Estimates, from a fitted model

Columns: ML-estimated band gap [eV]; ML-estimated Debye temperature Θ_D [K]
Si0.0775Ge0.8915Ga0.026Mo0.005O2: 4.87 427
NaCdBr3: 4.10 154
Cr2FeTe0.05S3.95: 0.94 375
RbH6W: 4.79 207
LuP0.98As0.02S4: 3.05 246
EuCu2Ge0.8As0.2Se4: 1.71 215
HgCl0.8O0.2: 2.66 114
NdIn3Cu3Te3S6: 1.12 222
KSb3F10: 5.15 213
CuBi(PS3)2: 1.48 233
GeC: 2.58 741
CsTa2.5Nb0.5Se2O12: 3.73 303
Hg3LaP3 (P63/mmc): 0.47 200
Lu0.76Pr0.24PO4: 8.05 468
Sb2Te2.48Se0.52: 0.32 171
In1.31Ga0.69CuS3.5: 1.76 275
AlCuS3: 1.93 323
Ba1.6378Yb0.0862H2.447Cl: 2.43 234
Ag4MnSe3: 0.83 162
In1.54Al0.46HgSe4: 1.63 178
Re2Mo4Se8: 1.10 224
O0.1C0.9: 2.13 720
InS0.6Se0.4: 1.61 190
CsCe(SO3)2 (Pnma): 3.40 263